Machine-learning estimates, not calculations

tetragonal rutile SnO2, In substituting for Sn as a nearest neighbour of the Ca-on-Sn substitution by ML-predicted HSE06 (remark: shallow levels aren't counted) -> distance of the -2/-3 level below the conduction band 0.88 eV
HfZrO4 (Pc), O monovacancy directly beside the Be-on-Hf substitution, an ordered alloy by ML-estimated HSE06 (remark: shallow levels aren't counted) -> ε(-2/-4) above the valence band maximum 5.47 eV
Ge (Fd-3m), mobile interstitial Sb in charge state -1, diamond-cubic by estimated r2SCAN -> migration barrier 0.91 eV
litharge-type SnO, complex of substitutional C on the O sublattice and P in place of one O atom by estimated HSE06 -> binding energy for C_O(+4) + P_O(-1) + h⁺ → C_O–P_O(+4) 2.08 eV
monoclinic ZrO2, Ca at a site normally held by Zr directly beside interstitial O by ML-predicted HSE06 -> fixed-charge binding energy for Ca_Zr(-2) + O_i(0) → Ca_Zr–O_i(-2) 0.5 eV
zinc-blende GaAs, indium in place of one gallium atom next to a silicon atom occupying a gallium site by estimated HSE06 -> binding energy, neutral complex from neutral partners 0.02 eV
4H-SiC, As substituting C and migrating via a C vacancy carrying total charge +1 by surrogate r2SCAN -> kinetic barrier to long-range diffusion 4.94 eV
InGaZnO4 (P2/m), Ca at a site normally held by Ga paired with the Be-on-Zn substitution at nearest-neighbour distance, an ordered alloy by ML-estimated HSE06 -> neutral-state association energy 0.56 eV
monoclinic HfO2 (P21/c), substitutional Se on the O site with a single P atom replacing Hf as its nearest neighbour by ML-predicted HSE06 -> binding energy (Fermi level at mid-gap) 1.67 eV
HfSiO4 (I41/amd), interstitial Mo [+4], zircon-type by ML-predicted r2SCAN -> hopping barrier for long-range diffusion 1.24 eV
C-type Y2O3, Sc on Y's site next to a vacancy of O by surrogate HSE06 (remark: shallow levels aren't counted) -> ε(+1/0) above the valence band maximum 4.27 eV
c-In2O3, 1NN complex of the Te-on-O substitution with substitutional Al on the In site by ML-predicted HSE06 -> binding energy (positive if they attract) (between neutral defects) 0.62 eV
monoclinic Ga2O3, pair made of an interstitial N atom and an interstitial vanadium atom by ML-predicted DFT-HSE06 (remark: shallow levels aren't counted) -> E(+1/0) - E_VBM 3.69 eV
AlAs (F-43m), N migration by the interstitial mechanism, zinc-blende, charge +1 by ML-estimated r2SCAN -> migration enthalpy 1.63 eV
wurtzite ZnO (P63mc), Si on the Zn sublattice in the first coordination shell of the N_i defect by ML-HSE06 -> E_B (neutral) 2.5 eV
alpha-quartz GeO2 (P3121), Al on the Ge sublattice and one Mg atom in place of a host Ge atom on neighbouring sites by ML-predicted HSE06 (remark: shallow levels aren't counted) -> (-2/-3) level measured from the valence band maximum 4.3 eV